* Ba3Ag2O2 (space group #62): ML-r2SCAN+rVV10 predicted band gap 0.00 eV